These calculated values have been blurred a little, so none is exact

Q: What does approximate HSE06 give for P substituting for Si beside C replacing a Si atom in β-Si3N4?
A: The fixed-charge binding energy for C_Si(-1) + P_Si(+1) → C_Si–P_Si(0) is 1.95 eV.

Q: What does approximate HSE06 give for the Si_Zn-V_O complex in wurtzite ZnO [P63mc]?
A: The charge-conserving binding energy for Si_Zn(+2) + v_O(0) → Si_Zn–v_O(+2) is -1.1 eV.

Task: estimate the approximate HSE06 result for In at a site normally held by Ga and the Li-on-Ga substitution on neighbouring sites in wurtzite GaN.
Answer: binding energy (positive if they attract) (In_Ga(0) + Li_Ga(+1) → In_Ga–Li_Ga(+1)) 0.16 eV

Task: estimate the approximate HSE06 result for Y at a site normally held by La immediately neighbouring one N atom in place of a host O atom in hexagonal La2O3 (remark: the host may rearrange around N_O–Y_La(+3); the host may rearrange around N_O(+3); N_O(+3) may not be converged).
Answer: energy gain upon N_O(+3) + Y_La(0) → N_O–Y_La(+3) 0.6 eV